the Ga(010)–diamond-type C(111) interface was studied in ML-r²SCAN+rVV10 with HSE06 band edges, where its electron barrier equals 3.9 eV.
Within ML-r²SCAN+rVV10, amorphous SiBAlON (17.9 at.% Si, 10.7 at.% B, 9.5 at.% Al, 53.9 at.% O and 8.1 at.% N) (remark: a learned potential made the glass) is found to have a formation energy of -2.6 eV/atom.
Within ML-r²SCAN+U, CaCo2(AsO4)2 (space group P-1) (at 300 K) is found to have an isotopically pure lattice thermal conductivity of 2.1 W/(m K).
Within ML-r²SCAN+rVV10, a Si(110)/rhombohedral Al2O3(0001) junction (remark: this method failed a lab check) is found to have a work of separation of 1.1 J/m².
amorphous aluminum lanthanum zirconium oxide (La/(Al+La+Zr) = 0.41, Zr/(Al+La+Zr) = 0.07) was studied in ML-r2SCAN (remark: a learned potential made the glass), where its static dielectric constant equals 17.
The (111) face of FeO6Si2Sr (space group No. 14) was studied in ML-r2SCAN, where its ionization potential equals 3.8 eV.
Within ML-r²SCAN and r²SCAN+rVV10, Cs2Mg3Se4 (space group R32) is found to have a static dielectric constant of 8.
Within ML-HSE06, HgO14P4V2 (space group No. 2) is found to have an electronic permittivity of 3.0.
Within ML-r²SCAN+rVV10 with HSE06 band edges, the NiS(11-20)/tetragonal GeO2(100) interface (remark: this method failed a lab check) is found to have an electron barrier of 0.2 eV.
ordered CaIn2.5Ga1.5 (space group No. 115) was studied in ML-r2SCAN, where its plasma frequency equals 4.4 eV.
Within ML-r²SCAN+rVV10, CeMnO6Pu (space group No. 102) is found to have an estimated band gap of 0.6 eV.
An Al(Zn) center in La2MgSe5Zn (space group No. 36) was studied in an ML model of the study of a defect (r²SCAN+rVV10, against HSE06's band edges, with one trapped carrier's self-interaction removed) (remark: further charges may be stable), where its defect's formation energy in mid-gap, under the growth that favours it equals -0.4 eV.
Within ML-r²SCAN+rVV10 with HSE06 band edges, the LaB6(111)/SrTiO3(110) interface (remark: this method failed a lab check) is found to have an electron barrier of 0.1 eV.
Within ML-r²SCAN+rVV10 with HSE06 band edges, a V(Zn) center in zinc germanium arsenide (space group No. 122) (remark: further charges may be stable) is found to have a transition level above valence band (+1/0) of 0.1 eV.
LaPd3 on AlGaSb2(110) was studied in ML-r2SCAN, where its interface energy equals -0.2 J/m².
The (01-12) face of AlGe2Se (space group No. 166) (from the bulk band edges) was studied in ML-r²SCAN+rVV10, where its ionization potential equals 4.8 eV.
Within an ML model of a learned potential, amorphous Te-As-Ge (13 at.% As and 10 at.% Ge, balance Te) is found to have a density of 5.5 g/cm³.
Within ML-HSE06 with spin–orbit coupling, an In0.1875Ga0.8125As0.375Sb0.625/In0.5625Al0.4375As0.3125Sb0.6875 heterostructure, pseudomorphic on InAs(001) (remark: this method failed a lab check) is found to have a hole barrier from the first layer into the second of 0.1 eV.
GeS3Se (space group No. 57) was studied in ML-r²SCAN and PBEsol+U, where its static dielectric constant equals 7.
Within ML-r2SCAN, the (110) surface of ScZnGaSn (space group Pmmm) is found to have a work function of 4.1 eV.
The (01-12) face of Al5Nb3O12 (space group No. 165) was studied in ML-r2SCAN, where its surface energy equals 1.9 J/m².
NaO4Sn2 (space group No. 62) was studied in ML-r2SCAN, where its estimated band gap equals 0.0 eV.
N4O4Si5 (space group No. 31) was studied in ML-r²SCAN, averaged at 300 K, over all directions, where its mean hole mass equals 2.4 mₑ.
Within ML-HSE06, AlCoTaZn (space group No. 216) is found to have an estimated band gap of 0.0 eV.
P4/mmm MnPt(001) on Fm-3m Cs2PtCl6(111) was studied in ML-r²SCAN+rVV10 with HSE06 band edges (remark: this method failed a lab check), where its electron barrier equals 0.8 eV.
Within ML-r2SCAN, CoHf8Si3 (space group No. 126) is found to have a bulk modulus of 139 GPa.
Within ML-r²SCAN with HSE06 band edges, a Cl(O) center in zircon-type yttrium orthovanadate (remark: further charges may be stable) is found to have a transition level above valence band (+1/0) of 3.2 eV.
Within ML-r²SCAN+rVV10, the Sb(0001)–Al-ended Ti2AlC(0001) interface (remark: this method failed a lab check) is found to have a work of separation of 0.8 J/m².
Within ML-r2SCAN, a V(Co)^× center in Co6ZnZr5 (space group No. 71) (at the Co-rich extreme) is found to have a formation energy of 1.3 eV.
The (10-14) face of CPTi2 (space group No. 166) was studied in ML-RPBE, where its adsorption energy of O by RPBE equals 0.0 eV.
Cl6GeRb2 (space group No. 225) was studied in ML-r2SCAN, where its electronic permittivity by r2SCAN equals 2.8.
The (001) face of H8Sn2Ti5 (space group No. 123) was studied in ML-PBEsol, where its work function equals 4.9 eV.